Estimates from a network trained on simulations for known or invented materials (not calculations)

1. NiO(100)/V2MoO8(010) heterojunction: ML-r2SCAN+rVV10 with HSE06 band edges barrier height for holes going from the film to the substrate 0.47 eV
2. R-3m Sr3P2O8(0001) on P42/mnm GeO2(100): ML-r2SCAN+rVV10 with HSE06 band edges barrier height for holes going from the film to the substrate 3.02 eV
3. Pna21 ZnCl2(110) on P-6m2 InSe(0001): ML-r2SCAN+rVV10 with HSE06 band edges barrier height for holes going from the film to the substrate -2.74 eV
4. P-3m1 CaI2(0001) on I4/mmm Ba2PbO4(110), fit 2: ML-r2SCAN+rVV10 with HSE06 band edges barrier height for holes going from the film to the substrate -0.49 eV
5. TbVO4(110)/4H SiC(10-10) heterojunction: ML-r2SCAN+rVV10 with HSE06 band edges (remark: 4f levels left out) barrier height for holes going from the film to the substrate -2.78 eV
6. Si2CN4(100)/NaLuS2(10-14) heterojunction: ML-r2SCAN+rVV10 with HSE06 band edges barrier height for holes going from the film to the substrate -0.86 eV
7. SrAs(10-10)/cubic C(111) heterojunction: ML-r2SCAN+rVV10 with HSE06 band edges barrier height for holes going from the film to the substrate 0.99 eV
8. MgS(100)/YPtSb(110) heterojunction, coincidence cell 3: ML-r2SCAN+rVV10 with HSE06 band edges barrier height for holes going from the film to the substrate -2.73 eV
9. NaBiO3(0001)/Mg2Si(111) heterojunction: ML-r2SCAN+rVV10 with HSE06 band edges barrier height for holes going from the film to the substrate -3.26 eV
10. BP(110)/TaBO4(110) heterojunction: ML-r2SCAN+rVV10 with HSE06 band edges barrier height for holes going from the film to the substrate 3.54 eV
11. Gd3NbO7(010)/TiPtGe(100) heterojunction: ML-r2SCAN+rVV10 with HSE06 band edges (remark: 4f levels left out) barrier height for holes going from the film to the substrate -2.43 eV
12. R-3m KYS2(10-11) on P4/nmm LaOF(001): ML-r2SCAN+rVV10 with HSE06 band edges barrier height for holes going from the film to the substrate 1.28 eV
13. SrV2O6(100)/In4Sn3O12(100) heterojunction: ML-r2SCAN+rVV10 with HSE06 band edges barrier height for holes going from the film to the substrate -2.15 eV
14. cubic C(100)/AlGa3N4(010) [wurtzite (11-20)] heterojunction: ML-r2SCAN+rVV10 with HSE06 band edges barrier height for holes going from the film to the substrate 1.66 eV
15. Imma SiB3(100) on Pnma MgB4(101): ML-r2SCAN+rVV10 with HSE06 band edges barrier height for holes going from the film to the substrate -1.45 eV
16. SrY2O4(001)/GeAsSe(001) heterojunction: ML-r2SCAN+rVV10 with HSE06 band edges barrier height for holes going from the film to the substrate -0.55 eV